Values estimated by a neural network for possibly hypothetical materials.

crystal & space group & system & theory & remark & result \\
\hline
Zn$_{2}$Hg$_{2}$CaTe$_{5}$ & No. 160 & (11$\bar{2}$0) slab & ML-r²SCAN+rVV10 & - & ionization potential (IP) 5.23 eV \\
amorphous Ca46Al46Si8 oxynitride with 17% N & - & - & ML-r²SCAN with HSE06's shift & a learned potential made the glass; this method failed a lab check & predicted Tauc bandgap E$_{g}$ 4.51 eV \\
Ga$_{2}$AlMg$_{6}$Sr$_{2}$ & No. 189 & - & ML-r²SCAN & - & formation energy from the elements -0.20 eV/atom \\
SrV$_{2}$As$_{4}$O$_{14}$ & No. 2 & neutral point defect Vac$_\text{O}$, O-rich growth conditions & ML-r²SCAN+U & - & ΔE$_{f}$ 1.96 eV \\
amorphous Si14Ga4Te53Se29 & - & - & an ML model of a learned potential & - & density ρ 4.65 g cm⁻³ \\
Th$_{3}$Y$_{6}$Te$_{3}$N$_{8}$ & No. 143 & - & ML-r²SCAN & - & average electron effective mass 0.71 m_e \\
junction between β-Al$_{0.25}$In$_{0.5}$Ga$_{1.25}$O$_{3}$ and β-Ga$_{2}$O$_{3}$, (001) orientation, at the in-plane lattice constant of β-Al$_{0.25}$Ga$_{1.75}$O$_{3}$ & - & - & an ML model of a dielectric-dependent hybrid+SOC & this method failed a lab check & band offset CBM(β-Ga$_{2}$O$_{3}$) − CBM(β-Al$_{0.25}$In$_{0.5}$Ga$_{1.25}$O$_{3}$) 0.23 eV \\
NbOBr2Cl & P-421m & Nb vacancy, in the growth that favours it most & ML-r²SCAN with HSE06 band edges & further charges may be stable & midgap formation energy 4.16 eV \\